Estimates for ideal, clean interfaces

At the surrogate r2SCAN+rVV10 level, Fm-3m Pt(110) on Fm-3m ErAs(100) shows an interface separation energy of 3.4 J m⁻².
At the surrogate r2SCAN+rVV10 level, a β-WP2(010)/rhombohedral Ni3Se2(10-11) stack shows an interface separation energy of 1 J m⁻².
At the surrogate r2SCAN+rVV10 level, a cubic Rb2Se(111)/Ruddlesden-Popper Ca3Ti2O7(110) stack shows an interface separation energy of 0.7 J m⁻².
At the surrogate r2SCAN+rVV10 level, a face-centered cubic Ni(111)/cubic Pd16S7(110) stack shows an interface separation energy of 3.1 J m⁻².
According to surrogate r2SCAN+rVV10, a rhombohedral Pd20Te7(11-20)/α-Pt2Si(101) stack has an interface separation energy of 2.4 J m⁻².
According to surrogate r2SCAN+rVV10, a fcc Cu(111)/cubic SrPd2(111) stack has an interface separation energy of 2.1 J m⁻².
At the surrogate r2SCAN+rVV10 level, I41md TaAs(103) on Pm-3m LaMg(110) shows an interface separation energy of 2.3 J m⁻².
According to surrogate r2SCAN+rVV10, a body-centered tetragonal In(101)/cubic K2O(111) stack (remark: this method failed a lab check: work of separation) has an interface separation energy of 0.4 J m⁻².
According to surrogate r2SCAN+rVV10, P63/mmc Tm(0001) on P63/mmc Ti2GaN(0001) has an interface separation energy of 3.5 J m⁻².
At the surrogate r2SCAN+rVV10 level, Cmcm NiB(010) on I-42d AgInTe2(001) (remark: this method failed a lab check: work of separation) shows an interface separation energy of 1.5 J m⁻².
At the surrogate r2SCAN+rVV10 level, a monoclinic BiSe2(100)/rock-salt LiF(100) stack shows an interface separation energy of 0.2 J m⁻².
According to surrogate r2SCAN+rVV10, Au(111) on scheelite-structured BaWO4(101) (remark: this method failed a lab check: a work of adhesion's change between two substrates) has a work of interfacial separation per unit area of 0.5 J m⁻².
According to surrogate r2SCAN+rVV10, P4/mmm PdHg(101) on C2/m TiO(20-1) has an interface separation energy of 2.2 J m⁻².
According to surrogate r2SCAN+rVV10, F-43m LiAlSi(100) on I-42d MgSiAs2(101) has an interface separation energy of 1.6 J m⁻².
At the surrogate r2SCAN+rVV10 level, a CsCl-type TmTl(100)/hexagonal BaAg5(11-21) stack shows an interface separation energy of 2.1 J m⁻².
According to surrogate r2SCAN+rVV10, a hexagonal Ti2InN(0001)/hexagonal YCu5(10-10) stack has an interface separation energy of 3.6 J m⁻².